# ML estimates for materials that may not exist

Calculations on amorphous Ge₅₉Se₇S₁₃Te₂₁ with ML-r2SCAN+rVV10 (remark: a learned potential made the glass) yield an E_form of 0.02 eV atom⁻¹.